{"compound": "Nb2 O8 Zn1 Zr1", "space_group": "P2", "method": "ML-HSE06", "birefringence magnitude": 0.13}